- Be in Au at 500 K: ML-r2SCAN meta-GGA free energy change per solute atom on segregation from the bulk to grain boundaries -0.52 eV
- F solute in Rh at 750 K: ML-r2SCAN meta-GGA free energy change per solute atom on segregation from the bulk to grain boundaries -1.36 eV
- Tl in Al at 850 K: ML-r2SCAN meta-GGA free energy change per solute atom on segregation from the bulk to grain boundaries -0.74 eV
- Na solute in Al at 500 K: ML-r2SCAN meta-GGA free energy change per solute atom on segregation from the bulk to grain boundaries -0.82 eV